The numbers that follow are not calculations or measurements: all are machine-learned estimates of what the specified method would give. Some random noise has been added.

For a complex of one vacancy and two Ge and two Sn on adjoining lattice sites in Si-I, the ML-HSE06 total complex binding energy (summed formation energies of the neutral constituents minus that of the neutral cluster) is 2.8 eV.
With the ML-HSE06 functional, the binding energy (positive if they attract) (between neutral defects) for a F-for-Si substitution complexed with a C-for-Si substitution in zinc-blende SiGe (an ordered alloy) works out to 0.12 eV.
The predicted interstitial binding energy (relative to the existing neutral cluster and a distant neutral interstitial, positive if bound) for the platinum interstitial added to the vacancy-centred Zn4V cluster in diamond cubic Si (Fd-3m), using ML-HSE06, is 1.9 eV.
ML-HSE06 puts the trapping energy (energy released when the neutral cluster binds one more neutral interstitial) for a single sulfur interstitial trapped by a single As2V defect in diamond-cubic Ge (Fd-3m) at 2.8 eV.
In ML-HSE06, the binding energy (positive if they attract) (between neutral defects) associated with In on Si's site next to Sc on Si's site in diamond cubic Si (Fd-3m) is 0.4 eV.
Entry for a pair made of a barium substitutional on germanium and an arsenic substitutional on germanium in zinc-blende Si<sub>0.5</sub>Ge<sub>0.5</sub> (long-range-ordered alloy): ML-HSE06 pair binding energy for neutral defects (energy cost of separating the pair) = 1.1 eV.
Note on one scandium atom in an interstitial position attached to a vacancy decorated with two Te on adjacent substitutional sites in diamond cubic Si (Fd-3m): interstitial binding energy (relative to the existing neutral cluster and a distant neutral interstitial, positive if bound) with ML-HSE06 is about 2.1 eV.
Evaluating the binding energy (positive if they attract) (between neutral defects) for a pair made of substitutional Pt on the Ge site and substitutional Sb on the Ge site in zinc-blende SiGe (atomically ordered alloy) with ML-HSE06 gives 1.2 eV.
In the case of Be_Ge–Cu_Ge in germanium (Ge), the binding energy for neutral defects (> 0 is attractive) from ML-HSE06 is about 0.7 eV.
For the binding energy (positive if they attract) (between neutral defects) of the Br-Cd pair (Br_Ge–Cd_Ge) in zinc-blende SiGe (ordered alloy), ML-HSE06 yields 1.7 eV.
The incremental interstitial binding energy that ML-HSE06 assigns to interstitial molybdenum attached to a vacancy decorated with three Se on adjacent substitutional sites in diamond cubic Si (Fd-3m) (remark: all defects neutral) is 1.1 eV.
Based on ML-HSE06, the binding energy (positive if they attract) (between neutral defects) for Re on Si's site next to Sb on Si's site in diamond cubic Si (Fd-3m) is estimated at 1.1 eV.
Next is the defect in Ge made by adding the gold interstitial to a monovacancy with four Te substituted in its first shell (remark: all defects neutral), where ML-HSE06 puts the stepwise interstitial binding energy at about 1.65 eV.
Density functional theory with ML-HSE06 puts the binding energy (positive if they attract) (between neutral defects) for a substitutional Be impurity paired with a substitutional F impurity in diamond-cubic germanium at 1.5 eV.
Note on Ge-site S complexed with Si-site S (SGe–SSi) in zinc-blende Si0.5Ge0.5 (atomically ordered alloy): E_bind (neutral pair from neutral constituents, energy cost of separating the pair) with ML-HSE06 is 2.3 eV.
